Estimates for ideal, clean interfaces

With estimated r2SCAN+rVV10, we obtain for a film of TaSe3 (10-2) [P21/m] on Sr3SiO (001) [Pnma] (remark: this method failed a lab check: work of separation) a work of interfacial separation of 1.43 J m-2.
Calculations on a film of LuNiSb (100) [F-43m] on GeTe (110) [Fm-3m] with estimated r2SCAN+rVV10 yield a work of interfacial separation of 1.54 J m-2.
Calculations on P-62m Pd2Si(10-10) on R-3m RbErS2(10-14) with estimated r2SCAN+rVV10 (remark: this method failed a lab check: work of separation) yield a work of interfacial separation of 0.94 J m-2.
With estimated r2SCAN+rVV10, we obtain for a film of Sb (0001) [R-3m] on Ag2ZnSiS4 (010) [Pc] (remark: this method failed a lab check: work of separation) a work of interfacial separation of 0.35 J m-2.
With estimated r2SCAN+rVV10, we obtain for a film of BAsO4 (100) [I-4] on Li2AgSb (110) [F-43m] a work of interfacial separation of 1.07 J m-2.
Calculations on a film of MoO2 (100) [P42/mnm] on BaMg2Sb2 (0001) [P-3m1] with estimated r2SCAN+rVV10 (remark: this method failed a lab check: work of separation) yield a work of interfacial separation of 0.97 J m-2.
With estimated r2SCAN+rVV10, we obtain for a film of Hf (0001) [P63/mmc] on NaErS2 (10-14) [R-3m] (remark: this method failed a lab check: work of separation) a work of interfacial separation of 1.56 J m-2.
With estimated r2SCAN+rVV10, we obtain for Cmcm TiSi2(021) on R-3m PtTe(0001) a work of interfacial separation of 0.88 J m-2.